According to ML-r2SCAN meta-GGA, NdZrIr in Pnma (remark: 4f levels left out) has a predicted energy band gap of 0.0 eV. At the ML-r2SCAN+rVV10 level, an InI(010)/SrS(100) stack (remark: this method failed a lab check) shows a work of separation of 0.4 J/m². According to ML-HSE06 hybrid DFT, Rb₄Hf₅O₁₂ in R-3 has a predicted energy band gap of 5.6 eV. According to ML-r2SCAN meta-GGA, a-Si₀.₄₂Mg₀.₂₃La₀.₂₁Al₀.₁₄O₁.₅₉ (remark: a learned potential made the glass) has a per-atom formation energy of -3.2 eV per atom. At the ML-HSE06 hybrid DFT level, Te4Zr3TiO12 in R3m (remark: without LO-TO splitting) shows a highest phonon wavenumber at q = 0 (without LO–TO splitting) of 808 cm^-1. According to ML-r2SCAN meta-GGA, the Co₉Ga₈Li₂(0 0 1) surface in P4/mmm has a work function Φ of 3.3 eV. According to ML-r2SCAN meta-GGA, the BeS(1 1 1) surface in F-43m has an ionization energy of 6.5 eV. At the ML-r2SCAN meta-GGA level, pyrochlore Lu₂Ru₂O₇ shows an electron effective mass of 1.2 m_e. According to ML-r2SCAN meta-GGA, Si3Pt on amorphous SiO2 (remark: a learned potential made the glass) has an unrelaxed work of separation of 0.9 J/m². At the ML-r2SCAN+rVV10 with HSE06 band edges level, the Os(0001)/ZrSiO₄(101) interface shows an electron barrier height of 3.3 eV. At the ML-r2SCAN meta-GGA level, MgPdAu2 in I-4m2 shows a formation energy from the elements of -0.5 eV per atom. According to ML-HSE06 hybrid DFT, V₂SiO₄ in P2₁/c has a high-frequency relative permittivity of 3.9. According to ML-HSE06 hybrid DFT, HfZrTiMnO₈ in P2/m has an εs of 40. At the ML-r2SCAN+rVV10 level, 1L MoS₂ supported on TiSe₂ shows an unrelaxed work of separation W_sep of 0.3 J/m². According to ML-r2SCAN+rVV10, P42/mnm MoO2(001) on P42/mnm Bi2MgO6(110) (remark: this method failed a lab check) has a work of separation of 3.3 J/m². At the ML model of a dielectric-dependent hybrid with spin–orbit coupling level, BaZrₓTi₁₋ₓO₃ (x = 0.75)/SrTiO₃, strained to NdScO₃ (001) (remark: this method failed a lab check) shows an Ev(BaZr₀.₇₅Ti₀.₂₅O₃) - Ev(SrTiO₃) of -0.5 eV. According to ML-r2SCAN meta-GGA, NdAgO2 in R-3m has an average lattice thermal conductivity κL at 300 K without isotope scattering (Boltzmann transport equation, r2SCAN) of 11 W/(m K). At the ML-r2SCAN meta-GGA level, the Si–Sn antisite pair in Sn₄SiSe₃ in I4/mmm (charge: 0) shows a formation energy of a close antisite pair of 0.6 eV. According to ML-r2SCAN meta-GGA, KMnUS₃ in Cmcm (remark: without LO-TO splitting) has a highest phonon wavenumber at q = 0 (without LO–TO splitting) of 325 cm^-1. According to ML-RPBE, the C₅H₃CuN₅O₂(1 1 -3) surface in C2/c has an E_ads of COOH (RPBE) of 0.1 eV. At the ML-HSE06 with spin–orbit coupling level, In0.625Al0.375As0.5625P0.4375/In0.375Al0.3125Ga0.3125As on InP(001) (remark: this method failed a lab check) shows an Ev(In₀.₆₂₅Al₀.₃₇₅As₀.₅₆₂₅P₀.₄₃₇₅) - Ev(In₀.₃₇₅Al₀.₃₁₂₅Ga₀.₃₁₂₅As) of -0.2 eV. According to ML-HSE06 with spin–orbit coupling, Hg0.375Cd0.125Mg0.5Te/Hg0.375Cd0.625Se0.5625Te0.4375 on CdTe(001) (remark: this method failed a lab check) has an Ev(Hg₀.₃₇₅Cd₀.₁₂₅Mg₀.₅Te) - Ev(Hg₀.₃₇₅Cd₀.₆₂₅Se₀.₅₆₂₅Te₀.₄₃₇₅) of -0.1 eV. At the ML-r2SCAN meta-GGA level, amorphous tungsten yttrium oxynitride (Y/(W+Y) = 0.09, N/(N+O) = 0.43) (remark: a learned potential made the glass) shows a static k value of 18. At the ML-r2SCAN meta-GGA level, amorphous aluminum silicon oxynitride (Si/(Al+Si) = 0.17, N/(N+O) = 0.72) (remark: a learned potential made the glass) shows a static k value of 10.